Estimates, from a fitted model

# ML-estimated band gap [eV]; ML-estimated volume per atom [Å³]; ML-estimated Debye characteristic temperature [kelvin]
Be12Te4SeO22 4.42 11.4 457
Ca1.09La0.91NdO4 5.04 15.5 405
Na2Mg(GeSe3)2 2.35 26 191
CsPbBr1.62Cl1.38 (space group Pnma) 2.58 37 131
Al4GeC4 2.25 11.7 722
KTa3Te1.8Zr0.2O12 3.99 14.9 324
LaIn4O8 (space group P21/c) 3.32 13.2 405
Bi3Se2N0.8H0.2O11 3.59 14.7 227
Rb3Tb2Br9 4.73 35 135
Cs0.9Ag0.1I 4.83 49 113
GdZn3P3 0.71 19.6 346
Sr0.97Pr0.03Al12O19 7.54 9.3 848
Bi0.99Sb0.01Br (space group C2/m) 0.27 34 107
Ga0.42In0.58As0.28Sb0.72 (space group F-43m) 0.32 30 237
Li2SnSe4Hg 1.50 26 192
Rb0.75H0.25I 5.09 42 109
CuBiSeCl2 1.19 23 192
CsPb2Cl1.3Br3.7 3.84 33 116
CeHo4Mg2Se10 1.79 26 227
LiCa0.9Sr0.1AsC2O6 4.83 12.3 388
Pd0.9603O0.0097S2 0.74 19.1 253
Sb2AuClO4 2.60 16.8 232
Ba2Sb4SnO10 3.08 17.7 265
Sr2Fe2GeO7 2.45 13.9 418
Y0.3Sc0.7H3 2.24 8.5 632
Ba9Sn2Ge3Se19 1.99 31 181
Tm4Ti(SeO)4 0.27 18.4 270
CdPbO3 1.95 13.9 283
Mg0.87Zn0.13O 6.56 9.4 827
Ta2Bi2PbO9 3.21 13.8 335
ScYGe2O7 5.52 12.8 493
CsYTe2 2.46 39 174